Properties predicted by machine learning for materials that may not exist:

We ran ML-r²SCAN+rVV10 on the Ca₂N–1L MoSSe (S side down) interface and found that its unrelaxed work of separation is 1.8 J/m².
When the VN(100)–1L GaSe interface is calculated with ML-r²SCAN+rVV10, the unrelaxed work of separation is 0.4 J/m².
When the PdTe₂–1L PdSe₂ interface is calculated with ML-r²SCAN+rVV10, the unrelaxed work of separation is 0.3 J/m².
When the Os(101̄0)–1L HfS₂ interface is calculated with ML-r²SCAN+rVV10, the unrelaxed work of separation is 1.9 J/m².
We ran ML-r²SCAN+rVV10 on monolayer MoSe2 on NiAl(110) and found that its unrelaxed work of separation is 0.7 J/m².
We ran ML-r²SCAN+rVV10 on the Bi(0001)–1L MoTe₂ interface and found that its unrelaxed work of separation is 0.3 J/m².
We ran ML-r²SCAN+rVV10 on monolayer GaTe on Pb(100) and found that its unrelaxed work of separation is 0.3 J/m².
When monolayer GaS on TiN(100) is calculated with ML-r²SCAN+rVV10, the unrelaxed work of separation is 0.7 J/m².
When the TiN(110)–1L GaS interface is calculated with ML-r²SCAN+rVV10, the unrelaxed work of separation is 1.9 J/m².
When the Pd(111)–1L Bi₂Te₃ interface is calculated with ML-r²SCAN+rVV10, the unrelaxed work of separation is 1.9 J/m².
We ran ML-r²SCAN+rVV10 on the Ru(101̄1)–1L MoSSe (Se side down) interface and found that its unrelaxed work of separation is 1.5 J/m².
We ran ML-r²SCAN+rVV10 on the HfN(100)–1L arsenene interface and found that its unrelaxed work of separation is 1.7 J/m².
We ran ML-r²SCAN+rVV10 on the Ru(101̄0)–1L arsenene interface and found that its unrelaxed work of separation is 3.6 J/m².
When the Pb(111)–1L MoSe₂ interface is calculated with ML-r²SCAN+rVV10, the unrelaxed work of separation is 0.4 J/m².
We ran ML-r²SCAN+rVV10 on monolayer MoTe2 on Ta(110) and found that its unrelaxed work of separation is 1.6 J/m².
We ran ML-r²SCAN+rVV10 on the ZrC(100)–1L PdSe₂ interface and found that its unrelaxed work of separation is 1.3 J/m².
We ran ML-r²SCAN+rVV10 on the Ir(100)–1L SnO interface and found that its unrelaxed work of separation is 2.8 J/m².
We ran ML-r²SCAN+rVV10 on the Mo(110)–1L WSSe (Se side down) interface and found that its unrelaxed work of separation is 1.3 J/m².
When the Co(0001)–1L GaSe interface is calculated with ML-r²SCAN+rVV10, the unrelaxed work of separation is 0.8 J/m².
We ran ML-r²SCAN+rVV10 on monolayer MoSSe (S side down) on HfN(100) and found that its unrelaxed work of separation is 1.7 J/m².
We ran ML-r²SCAN+rVV10 on monolayer SnS2 on ZrSiSe and found that its unrelaxed work of separation is 0.2 J/m².
When the ZrSiTe–1L BiOI interface is calculated with ML-r²SCAN+rVV10, the unrelaxed work of separation is 0.2 J/m².
When monolayer PdSe2 on TiC(100) is calculated with ML-r²SCAN+rVV10, the unrelaxed work of separation is 1.0 J/m².
We ran ML-r²SCAN+rVV10 on the Co(101̄0)–1L α-In₂Se₃ (octahedral In down) interface and found that its unrelaxed work of separation is 3.1 J/m².
We ran ML-r²SCAN+rVV10 on the Ti(0001)–1L HfS₂ interface and found that its unrelaxed work of separation is 3.2 J/m².
We ran ML-r²SCAN+rVV10 on the NbN(100)–1L WSSe (S side down) interface and found that its unrelaxed work of separation is 1.1 J/m².
When the VN(100)–1L WSSe (Se side down) interface is calculated with ML-r²SCAN+rVV10, the unrelaxed work of separation is 0.5 J/m².
We ran ML-r²SCAN+rVV10 on the Os(101̄0)–1L PbI₂ interface and found that its unrelaxed work of separation is 0.8 J/m².
We ran ML-r²SCAN+rVV10 on the Ag(100)–1L GeS interface and found that its unrelaxed work of separation is 0.8 J/m².
When the NbC(100)–1L MoTe₂ interface is calculated with ML-r²SCAN+rVV10, the unrelaxed work of separation is 0.7 J/m².
We ran ML-r²SCAN+rVV10 on the Ag(100)–1L PdS₂ interface and found that its unrelaxed work of separation is 0.8 J/m².
When the Pb(111)–1L SnSe interface is calculated with ML-r²SCAN+rVV10, the unrelaxed work of separation is 0.5 J/m².